a film of GdSb (100) [Fm3̄m] on HfZrO₄ (001) [P1̄] [baddeleyite (001)], lattice match 2 was studied in ML-r2SCAN+rVV10 with HSE06 band edges (remark: this method failed a lab check; 4f levels left out), where its ΦBn equals 1.14 eV. Pm-3m TaNi(111) on Fd-3m MgIn2S4(100) was studied in ML-r2SCAN+rVV10 with HSE06 band edges (remark: this method failed a lab check), where its ΦBn equals 0.33 eV. Within ML-r2SCAN+rVV10 with HSE06 band edges, a film of V₂AlC (0001) [P6₃/mmc] on Ba₃As₂O₈ (0001) [R3̄m], lattice match 2 (remark: this method failed a lab check) is found to have a ΦBn of 0.94 eV. a film of HgIn (011̄2) [R3̄m] on NaBr (100) [Fm3̄m] was studied in ML-r2SCAN+rVV10 with HSE06 band edges (remark: this method failed a lab check), where its ΦBn equals 2.16 eV. Within ML-r2SCAN+rVV10 with HSE06 band edges, a film of LiPd (101̄0) [P6̄m2] on KErS₂ (101̄4) [R3̄m] (remark: this method failed a lab check; 4f levels left out) is found to have a ΦBn of 0.99 eV. a film of Pb (110) [Fm3̄m] on Al₄SiC₄ (101̄0) [P6₃mc] was studied in ML-r2SCAN+rVV10 with HSE06 band edges (remark: this method failed a lab check), where its ΦBn equals 0.75 eV. a film of Ca (111) [Fm3̄m] on AlGaAs₂ (112) [P4̄m2] [zincblende (110)] was studied in ML-r2SCAN+rVV10 with HSE06 band edges (remark: this method failed a lab check), where its ΦBn equals 0.70 eV. Within ML-r2SCAN+rVV10 with HSE06 band edges, a film of PdCu₃ (110) [Pm3̄m] on FeAs₂ (010) [Pnnm], lattice match 2 (remark: this method failed a lab check) is found to have a ΦBn of 0.46 eV. Within ML-r2SCAN+rVV10 with HSE06 band edges, Pm-3m YZn(100) on Fdd2 Au2O3(100) (remark: this method failed a lab check) is found to have a ΦBn of 0.96 eV. Within ML-r2SCAN+rVV10 with HSE06 band edges, a film of CoSi₂ (111) [Fm3̄m] on MgBr₂ (0001) [P3̄m1] (remark: this method failed a lab check) is found to have a ΦBn of 2.57 eV. Within ML-r2SCAN+rVV10 with HSE06 band edges, a film of Cu (111) [Fm3̄m] on BaO (100) [Fm3̄m] (remark: this method failed a lab check) is found to have a ΦBn of 1.31 eV. Within ML-r2SCAN+rVV10 with HSE06 band edges, a film of HoAs (100) [Fm3̄m] on Ba₃P₂O₈ (0001) [R3̄m] (remark: this method failed a lab check; 4f levels left out) is found to have a ΦBn of 3.93 eV.